Learned estimates of DFT results for possibly hypothetical materials.

| formula | symmetry | system | functional | formation enthalpy [eV] |
|---|---|---|---|---|
| trigonal La6GeTe5 | No. 164 | neutral tellurium vacancy (V(Te)), Te-rich | ML-r²SCAN | 4.42 |
| rhombohedral Al2SnBi2Se5S | No. 160 | neutral selenium vacancy (V(Se)), Se-rich | ML-r²SCAN+rVV10 | 2.28 |
| monoclinic Sm2LaLuP4 | No. 10 | neutral samarium vacancy (V(Sm)), Sm-rich | ML-r²SCAN | 7.23 |
| Ca4YN4 | P-1 | neutral N vacancy, N-rich | ML-r²SCAN | 0.06 |